Machine-learning estimates, not calculations

1. HfO2 (space group Pca21), Re migration by the interstitial mechanism, polar orthorhombic, charge +1: estimated r2SCAN diffusion barrier 2.57 eV
2. Si, Ge_i with charge +1, diamond-cubic: surrogate HSE06 migration barrier 0.78 eV
3. 4H-SiC, Te_Si-O_i pair: ML-predicted HSE06 (remark: shallow levels aren't counted) ε(0/-2) measured down from the conduction band edge 0.11 eV